ZnSrSe2 (space group Pnma) / ML-DFT (r2SCAN) (remark: without LO-TO splitting) / highest phonon wavenumber at q = 0 (without LO–TO splitting) 262 cm-1
URb2Br2Cl4 (space group C2/m) / ML-r²SCAN+U (remark: without LO-TO splitting) / highest phonon wavenumber at q = 0 (without LO–TO splitting) 281 cm-1
double perovskite barium calcium tungsten oxide (space group Fm-3m) / ML-DFT (r2SCAN) (remark: without LO-TO splitting) / highest phonon wavenumber at q = 0 (without LO–TO splitting) 839 cm-1
Rh10NiCo3O22 (space group I41md) / ML-r²SCAN+U (remark: without LO-TO splitting) / highest phonon wavenumber at q = 0 (without LO–TO splitting) 682 cm-1